Machine-learning estimates, not calculations

| formula | symmetry | case | functional | remark | result |
|---|---|---|---|---|---|
| monoclinic HfO₂ | P2₁/c, #14 | complex formed by an interstitial cobalt atom and a calcium atom occupying a hafnium lattice site | ML-HSE06 | - | binding energy (positive if they attract) (Ca_Hf(-2) + Co_i(+1) → Ca_Hf–Co_i(-1)) 0.87 eV |
| theta-Al₂O₃ | - | complex formed by an interstitial carbon atom and a rhenium atom occupying an aluminum lattice site | ML-estimated HSE06 | shallow levels aren't counted | transition level above valence band (0/-1) 4.63 eV |
| monoclinic Ga₂O₃ | - | complex formed by an interstitial fluorine atom and an aluminum atom occupying a gallium lattice site | ML-predicted HSE06 | shallow levels aren't counted | transition level below conduction band (+1/0) 3.6 eV |
| 4H-SiC | P6₃mc, #186 | complex formed by an interstitial nitrogen atom and a gold atom occupying a silicon lattice site | ML-estimated HSE06 | shallow levels aren't counted | transition level above valence band (-2/-3) 3.03 eV |
| wurtzite ZnO | P63mc | interstitial Cr next to interstitial Ni | estimated HSE06 | shallow levels aren't counted | transition level above valence band (+1/0) 2.38 eV |
| BN | F-43m, #216 | diffusion of interstitial ruthenium, zinc-blende, charge state 0 | ML-estimated r2SCAN | - | migration barrier 2.13 eV |
| Si | - | complex formed by an interstitial nickel atom and a substitutional oxygen atom | surrogate HSE06 | shallow levels aren't counted | transition level above valence band (+1/0) 0.33 eV |
| wurtzite GaN | P63mc | Ta on Ga's site next to interstitial Fe | ML-HSE06 | shallow levels aren't counted | transition level above valence band (+1/0) 2.88 eV |
| ZrO₂ | P4₂/nmc, #137 | diffusion of interstitial nitrogen, tetragonal, charge state -1 | surrogate HSE06 | - | migration barrier 1.23 eV |
| wurtzite BeO | P6₃mc, #186 | complex formed by a magnesium atom occupying a beryllium lattice site and a calcium atom occupying a beryllium lattice site | surrogate HSE06 | - | binding energy (positive if they attract) (Ca_Be(+1) + Mg_Be(+1) → Ca_Be–Mg_Be(+2)) -0.04 eV |
| wurtzite AlN | P63mc | Na on Al's site next to interstitial H | estimated HSE06 | - | binding energy (positive if they attract) (Na_Al(-2) + H_i(+1) → Na_Al–H_i(-1)) 2.42 eV |
| Si₂N₂O | Cmc2₁, #36 | complex formed by an interstitial cobalt atom and a silicon vacancy defect | surrogate HSE06 | - | binding energy (positive if they attract) (v_Si(0) + Co_i(+1) → v_Si–Co_i(+1)) 3.12 eV |
| ordered Hf₀.₅Zr₀.₅O₂ | Pc, #7 | complex formed by a scandium atom occupying a zirconium lattice site and oxygen on the zirconium site, an ordered alloy | ML-HSE06 | - | binding energy (positive if they attract) (O_Zr(-5) + Sc_Zr(-1) → O_Zr–Sc_Zr(-6)) -0.28 eV |
| cubic diamond (C) | - | complex formed by an interstitial fluorine atom and a substitutional magnesium atom | ML-HSE06 | - | binding energy (positive if they attract) (Mg_C(-2) + F_i(-1) → Mg_C–F_i(-3)) -1.09 eV |